# Neural-network predictions for possibly hypothetical materials (not simulated directly)

hexagonal Ni3H (#194); ML-r2SCAN; estimated electronic band gap: 0.00 eV
tetragonal BiCo2V (#139); ML-r2SCAN; shear modulus G: 38.6 GPa
orthorhombic In3BiY4 (#25); ML-r2SCAN; bulk modulus: 62 GPa
monoclinic SnCa4As4(1 0 -1) slab (#14), from the bulk band edges; ML-HSE06; E_vac − E_VBM: 3.72 eV
tetragonal Al2IrNi2CoMn2 (#115); ML-r2SCAN; bulk modulus: 185 GPa
trigonal Cd7MgO8 (#156), neutral V_O center, O-rich; ML-r2SCAN; formation energy E_f: 2.31 eV
ScRu2Al10 (Cmcm), (010) surface; ML-r2SCAN; E_surf: 1.49 J/m2
double-layer Pb2Bi2S5; ML-r2SCAN+rVV10 (remark: this method failed a lab check); ideal work of separation: 0.286 J/m2
c-BN(001) with an IrSn2 overlayer; ML-r2SCAN; energy per unit interface area: 4.89 J/m2
scheelite-structured SrMoO4(112)/Cu(001) interface; ML-r2SCAN+rVV10 with HSE06 band edges; ΦBn: 0.92 eV
NdMoO4Cl (Pbam); ML-r2SCAN; effective mass of a hole (m*h): 1.71 m_0
tetragonal MgGeN2 (#122); ML-r2SCAN (remark: without LO-TO splitting); highest-frequency Γ mode without LO–TO splitting: 745 cm-1
trigonal SnSrGe(0001) slab (#164); ML-r2SCAN; E_ads of NH3 (r2SCAN): -0.85 eV
monoclinic Cu5Li2Na3I10 (#15); ML-r2SCAN+rVV10; effective mass of electrons: 0.32 m_0
Fd-3m Si(110)/Pa-3 SrN2O6(110) heterojunction; ML-r2SCAN+rVV10 with HSE06 band edges; hole barrier from the film into the substrate: 4.78 eV
LiTiSiCd4 (P4122); ML-HSE06; estimated electronic band gap: 0.00 eV
monoclinic HfSr2Ge5O14 (#8); ML-DD-RSH-CAM; estimated electronic band gap: 7.04 eV
hexagonal FeZr6Se2 (#189); ML-r2SCAN; free-carrier plasma frequency: 2.78 eV
tetragonal Sn7Be7Sr3Sb14As2(1 1 0) slab (#122); ML-r2SCAN; E_vac − E_VBM: 4.54 eV
Fm-3m NaF(100)/R-3m Bi2Te3(0001) stack; ML-r2SCAN+rVV10 (remark: this method failed a lab check); work of separation W_sep: 0.20 J/m2
tetragonal SnCu2BaGe (#129); ML-r2SCAN; shear modulus G: 34.6 GPa
amorphous silicon boron barium oxynitride (Si0.72B0.15Ba0.13O0.584N0.807); ML-r2SCAN+rVV10 (remark: a learned potential made the glass); formation energy per atom (E_form): -1.82 eV per atom
Rb2ZrBr4Cl2 (I4/mmm), (105) surface; ML-r2SCAN+rVV10; E_surf: 0.18 J/m2
P-42_1m BaTe3(100)/Pm-3m CsPbF3(110) heterojunction, coincidence cell 2; ML-r2SCAN+rVV10 with HSE06 band edges; hole barrier from the film into the substrate: 0.08 eV
Pnma Ca3AsN(110) on Pnma GdScO3(001); ML-r2SCAN+rVV10 (remark: this method failed a lab check); work of separation W_sep: 1.25 J/m2
Cd3Si2SnTe9 (P42/mnm); ML-r2SCAN+rVV10; bulk modulus: 24.2 GPa
rhombohedral Re2Zr(02-21) slab (#166); ML-r2SCAN; E_surf: 3.02 J/m2
KNb0.75Sb0.25O3/KTa0.5Nb0.5O3, strained to AgNbO3 (001); an ML model of a dielectric-dependent hybrid + spin-orbit coupling (remark: this method failed a lab check); electron barrier from the first layer into the second layer: 0.20 eV
B2 AlOs(1 0 0) slab; ML-r2SCAN; E_surf: 2.91 J/m2
omega-Hf, dilute solid solution of aluminum; ML-r2SCAN; E_sol relative to the pure solute element: -0.53 eV
tetragonal Rh4Ni5 (#139); ML-r2SCAN+rVV10; bulk modulus: 236 GPa
monoclinic Ga2In3Al5Te15 (#9); ML-r2SCAN and r2SCAN+rVV10; electronic part of the relative permittivity (εel): 8.3